{"compound": "ScY3O6", "space_group": "C2, monoclinic", "system": "(001) slab, from the bulk band edges", "method": "ML-DFT-HSE06", "electron affinity χ [eV]": 0.31}